Surrogate-model predictions

| Crystal | Symmetry | Case | Theory | Result |
|---|---|---|---|---|
| alpha-Al2O3 | R-3c | (O(i) + B(Al)) complex | estimated DFT-HSE06 | E_bind (energy cost of separating the pair) for E_F = E_v + E_g/2 0.95 eV |
| zincblende ZnS | - | (W(Zn) + C(Zn)) complex | surrogate DFT-HSE06 | E_bind (energy cost of separating the pair) for neutral defects 0.83 eV |
| magnesium oxide MgO | - | (N(i) + B(Mg)) complex | estimated DFT-HSE06 | E_bind (energy cost of separating the pair) for p-type limit, E_F = E_v 1.96 eV |
| ordered Hf0.5Zr0.5O2 | Pc | (V(Hf) + La(Hf)) complex, long-range-ordered alloy | ML-DFT-HSE06 | E_bind (energy cost of separating the pair) for La(Hf)⁰ + V(Hf)⁰ ⇌ (La(Hf)-V(Hf))⁰ 1.22 eV |
| alpha-quartz SiO2 | - | (Cu(i) + C(i)) complex | ML-predicted DFT-HSE06 | E_bind (energy cost of separating the pair) for C(i)¹⁺ + Cu(i)¹⁺ ⇌ (C(i)-Cu(i))²⁺ -0.74 eV |
| cassiterite (SnO2) | - | (C(Sn) + C(O)) complex | ML-estimated DFT-HSE06 | E_bind (energy cost of separating the pair) for C(O)²⁺ + C(Sn)⁰ ⇌ (C(O)-C(Sn))²⁺ 3.34 eV |
| Si | - | (Si(i) + Pt(Si)) complex | ML-predicted DFT-HSE06 | E_bind (energy cost of separating the pair) for Pt(Si)¹⁻ + Si(i)⁰ ⇌ (Pt(Si)-Si(i))¹⁻ 2.42 eV |
| monoclinic HfO2 | P21/c | (N(O) + N(O)) complex | ML-DFT-HSE06 | E_bind (energy cost of separating the pair) for Fermi level at the host's own trapped hole's level -2.02 eV |
| 4H-SiC | P63mc | (Sc(Si) + O(C)) complex | surrogate DFT-HSE06 | E_bind (energy cost of separating the pair) for O(C)²⁺ + Sc(Si)¹⁻ ⇌ (O(C)-Sc(Si))¹⁺ 2.41 eV |
| α-quartz GeO2 | P3121 | (Fe(Ge) + C(O)) complex | ML-predicted DFT-HSE06 | E_bind (energy cost of separating the pair) for E_F = E_v + E_g/2 1.88 eV |
| monoclinic ZrO2 | P21/c | (Mn(i) + S(O)) complex | estimated DFT-HSE06 | E_bind (energy cost of separating the pair) for neutral defects 0.28 eV |
| zincblende Si0.5Ge0.5 | - | (P(Si) + Fe(Si)) complex, long-range-ordered alloy | ML-DFT-HSE06 | E_bind (energy cost of separating the pair) for E_F = E_v + E_g/2 0.09 eV |
| wurtzite GaN | P63mc | C on N's site next to interstitial N | ML-estimated DFT-HSE06 | E_bind (energy cost of separating the pair) for C(N)¹⁻ + N(i)⁰ ⇌ (C(N)-N(i))¹⁻ 0.4 eV |
| zinc oxide ZnO | - | (K(i) + In(Zn)) complex | estimated DFT-HSE06 | E_bind (energy cost of separating the pair) for In(Zn)¹⁺ + K(i)¹⁺ ⇌ (In(Zn)-K(i))²⁺ -0.48 eV |
| gallium antimonide GaSb | - | (Ni(i) + C(Sb)) complex | ML-predicted DFT-HSE06 | E_bind (energy cost of separating the pair) for neutral defects 0.25 eV |
| A-type La2O3 | - | (Cu(i) + Sr(La)) complex | estimated DFT-HSE06 | E_bind (energy cost of separating the pair) for Sr(La)¹⁻ + Cu(i)¹⁻ ⇌ (Sr(La)-Cu(i))²⁻ 0.1 eV |
| zinc-blende GaAs | F-43m | O on As's site next to interstitial Ni | ML-predicted DFT-HSE06 | E_bind (energy cost of separating the pair) for E_F = E_v + E_g/2 0.5 eV |
| bixbyite In2O3 | Ia-3 | Hf on In's site next to a vacancy of O | ML-estimated DFT-HSE06 | E_bind (energy cost of separating the pair) for n-type limit, E_F = E_c -0.56 eV |
| diamond (C) | - | (Na(i) + O(C)) complex | surrogate DFT-HSE06 | E_bind (energy cost of separating the pair) for p-type limit, E_F = E_v -0.44 eV |
| tetragonal SrTiO3 | I4/mcm | (Si(Sr) + Mo(Sr)) complex | surrogate DFT-HSE06 | E_bind (energy cost of separating the pair) for neutral defects 0.4 eV |
| sinoite (Si2N2O) | - | (Sr(Si) + O(N)) complex | surrogate DFT-HSE06 | E_bind (energy cost of separating the pair) for O(N)¹⁺ + Sr(Si)¹⁺ ⇌ (O(N)-Sr(Si))²⁺ 1.24 eV |
| Cu2O | Pn-3m | Cd on Cu's site next to Nb on Cu's site | estimated DFT-HSE06 | E_bind (energy cost of separating the pair) for Cd(Cu)⁰ + Nb(Cu)⁰ ⇌ (Cd(Cu)-Nb(Cu))⁰ 0.55 eV |
| zinc selenide ZnSe | - | (S(Se) + F(Se)) complex | surrogate DFT-HSE06 | E_bind (energy cost of separating the pair) for p-type limit, E_F = E_v 0.13 eV |
| β-Ga2O3 | C2/m | N on O's site next to Y on Ga's site | estimated DFT-HSE06 | E_bind (energy cost of separating the pair) for neutral defects -0.44 eV |